a film of palladium diarsenide (100) on indium phosphide (110) was studied in ML-r2SCAN+rVV10 with HSE06 band edges (remark: this method failed a lab check), where its E_c − E_F at the interface equals 0.49 eV.
Within ML-r2SCAN+rVV10 with HSE06 band edges, a film of gold(111) on copper zinc germanium sulfide (001) (remark: this method failed a lab check) is found to have an E_c − E_F at the interface of 0.87 eV.
a film of actinium(100) on Cu2CdGeTe4(001) was studied in ML-r2SCAN+rVV10 with HSE06 band edges (remark: this method failed a lab check), where its E_c − E_F at the interface equals 0.31 eV.
Within ML-r2SCAN+rVV10 with HSE06 band edges, Fm-3m Pt(110) on P-43m Cu3TaTe4(110) (remark: this method failed a lab check) is found to have an E_c − E_F at the interface of 0.87 eV.